Surrogate-model predictions

trigonal GeO2 [P3121], migration of the B interstitial, α-quartz, q=-1
functional: ML-HSE06
migration barrier: 2.16 eV

hexagonal SiC [P63mc], vacancy-assisted diffusion of substitutional Nb on C sites, 4H, q=-2
functional: surrogate HSE06
migration barrier: 3.97 eV

SnO2 [P42/mnm], Ge migration by the interstitial mechanism, rutile, charge +4
functional: ML-predicted r²SCAN
migration barrier: 0.52 eV

cubic GaP [F-43m], migration of the Sn interstitial, zinc-blende, q=+4
functional: surrogate HSE06
migration barrier: 2.07 eV

cubic TiC [Fm-3m], vacancy-assisted diffusion of substitutional Au on Ti sites, rock-salt
functional: surrogate r²SCAN
migration barrier: 5.13 eV

hexagonal AlN [P63mc], migration of the Re interstitial, wurtzite, q=0
functional: surrogate r²SCAN
migration barrier: 1.58 eV

tetragonal ZrO2 [P42/nmc], migration of the S interstitial, tetragonal, q=0
functional: ML-predicted HSE06
migration barrier: 0.93 eV